Surrogate-model predictions

Compound & Space group & Case & Theory & Migration barrier [eV] \\
\hline
zinc-blende BN & - & Co$_\text{i}$ migration, charge state 0 & estimated r²SCAN & 0.98 \\
diamond-cubic C & - & Sb$_\text{i}$ migration, charge state -1 & estimated HSE & 5.98 \\
ZnSe & F-43m & Ag migration by the interstitial mechanism, zinc-blende, charge +2 & ML-r²SCAN & 0.39 \\
θ-Al$_{2}$O$_{3}$ & - & P–vacancy pair moving on the O sublattice, charge state +3 & surrogate r²SCAN & 2.43 \\
In2O3 & Ia-3 & Ge migration by the interstitial mechanism, bixbyite, charge +4 & ML-predicted HSE & 1.48 \\
bixbyite Y$_{2}$O$_{3}$ & - & Co$_\text{i}$ migration, charge state 0 & estimated HSE & 0.81 \\
β-Si$_{3}$N$_{4}$ & - & S–vacancy pair moving on the N sublattice, charge state 0 & ML-HSE & 5.41 \\
β-Ga$_{2}$O$_{3}$ & - & P$_\text{i}$ migration, charge state -1 & surrogate HSE & 0.88 \\
Ge & - & Pd–vacancy pair moving on the Ge sublattice, charge state 0 & ML-predicted r²SCAN & 0.92 \\
SiC & F-43m & In migration by the vacancy mechanism, 3C, on Si's site, paired with a vacancy of Si, charge -1 & ML-HSE & 5.32 \\
BAs & F-43m & Mo migration by the interstitial mechanism, zinc-blende, charge 0 & ML-r²SCAN & 2.49 \\
garnet Y$_{3}$Al$_{5}$O$_{12}$ & - & Fe$_\text{i}$ migration, charge state 0 & ML-estimated HSE & 0.44 \\
fluorite-type CaF$_{2}$ & - & Si–vacancy pair moving on the Ca sublattice, charge state 0 & ML-HSE & 1.97 \\
Pt & - & In–vacancy pair moving on the Pt sublattice & ML-r²SCAN & 1.64 \\
hexagonal La$_{2}$O$_{3}$ & - & Ni$_\text{i}$ migration, charge state +1 & ML-estimated r²SCAN & 0.66 \\
bulk 2H-WS$_{2}$ & - & Pd$_\text{i}$ migration, charge state 0 & surrogate HSE & 0.82 \\
rock-salt TiC & - & W–vacancy pair moving on the Ti sublattice & estimated r²SCAN & 5.68 \\
Ir & - & Pd–vacancy pair moving on the Ir sublattice & ML-predicted r²SCAN & 2.49 \\
GaP & F-43m & Si migration by the vacancy mechanism, zinc-blende, on P's site, paired with a vacancy of P, charge +2 & surrogate r²SCAN & 2.42 \\
bulk 2H-WSe$_{2}$ & - & Be$_\text{i}$ migration, charge state 0 & surrogate r²SCAN & 1.05 \\
anatase TiO$_{2}$ & - & Au$_\text{i}$ migration, charge state +2 & surrogate HSE & 1.43 \\
YOF & R-3m & Mn migration by the interstitial mechanism, rhombohedral, charge +2 & ML-estimated r²SCAN & 2.1 \\
monoclinic ZrO$_{2}$ & - & W$_\text{i}$ migration, charge state +4 & estimated r²SCAN & 2.49 \\
bixbyite Sc$_{2}$O$_{3}$ & - & Pd$_\text{i}$ migration, charge state +1 & ML-r²SCAN & 1.24 \\